Estimated by a model fitted to DFT

{"compound": "HfO2", "space_group": "P21/c", "system": "C migration by the vacancy mechanism, monoclinic, on O's site, paired with a vacancy of O, charge -2", "method": "ML-estimated HSE06", "migration barrier [eV]": 3.33}
{"compound": "beta-Si3N4", "space_group": "P63/m", "system": "Zr on Si's site next to interstitial Li", "method": "estimated HSE06", "binding energy (energy cost of separating the pair) for Zr_Si[2-] + Li_i[1-] → (Zr_Si-Li_i)[3-] [eV]": 0.29}
{"compound": "3C-silicon carbide", "space_group": "F-43m", "system": "migration of the Hf_Si–v_Si pair, charge state -2", "method": "surrogate HSE06", "migration barrier [eV]": 4}
{"compound": "zincblende gallium phosphide", "system": "O_i-Si_Ga complex", "method": "estimated HSE06", "binding energy (energy cost of separating the pair) for neutral pair from neutral constituents [eV]": 0.32}
{"compound": "Cu2O", "space_group": "Pn-3m", "system": "Ba on Cu's site next to Zn on Cu's site", "method": "ML-predicted HSE06", "binding energy (energy cost of separating the pair) for Ba_Cu[1+] + Zn_Cu[1-] → (Ba_Cu-Zn_Cu)[0] [eV]": 0.62}
{"compound": "Ge", "space_group": "Fd-3m", "system": "Si migration by the interstitial mechanism, diamond-cubic, charge +1", "method": "surrogate r2SCAN", "migration barrier [eV]": 0.73}
{"compound": "bixbyite indium oxide", "space_group": "Ia-3", "system": "Nb_In-C_O complex", "method": "ML-predicted HSE06", "remark": "shallow levels aren't counted", "(0/2+) CTL below the CBM [eV]": 0.24}
{"compound": "c-silicon", "system": "K_i-Pd_Si complex", "method": "ML-predicted HSE06", "binding energy (energy cost of separating the pair) for Pd_Si[0] + K_i[1+] → (Pd_Si-K_i)[1+] [eV]": 0.29}
{"compound": "monoclinic ZrO2", "space_group": "P21/c", "system": "C on Zr's site next to Si on Zr's site", "method": "ML-HSE06", "remark": "shallow levels aren't counted", "(1+/2+) CTL above the VBM [eV]": 0.6}
{"compound": "zincblende gallium arsenide", "space_group": "F-43m", "system": "Sn_Ga-Al_Ga complex", "method": "ML-predicted HSE06", "binding energy (energy cost of separating the pair) for neutral pair from neutral constituents [eV]": -0.01}
{"compound": "wurtzite GaN", "space_group": "P63mc", "system": "Cd on Ga's site next to Sr on Ga's site", "method": "ML-estimated HSE06", "remark": "shallow levels aren't counted", "(0/1+) CTL above the VBM [eV]": 0.16}
{"compound": "theta-alumina", "system": "Cl_i-La_Al complex", "method": "ML-estimated HSE06", "binding energy (energy cost of separating the pair) for neutral pair from neutral constituents [eV]": 0.55}